# Values estimated by a neural network

Calculations on Cs4NbSbS3 [R3m] with ML-r2SCAN+rVV10 yield a hole mass of 3.3 mₑ.